Estimates, from a fitted model

ML-estimated band gap energy [electronvolts]:
Bi0.08Cu0.32Sb1.92Te3 = 0.35
K2Gd1.96Y0.04Sb2Se9 (C2/m, #12) = 1.29
Sr1.5Eu0.5GeSe4 = 2.00
Ag2ZnHfTe4 = 1.33
Zn0.8Y0.2O = 3.37
Tl2V3C12Cl5N12 = 2.77
ZnW0.71Mo0.29O4 = 3.32
KTbSe2 = 3.02